Values estimated by a neural network (not simulated directly):

We ran ML-r2SCAN+rVV10 on orthorhombic CrTcTe4 (Amm2) and found that its Poisson's coefficient ν is 0.292.
When trigonal Ta2AlGaGe4O16 (P31c) is calculated with ML-r2SCAN, the Poisson's coefficient ν is 0.304.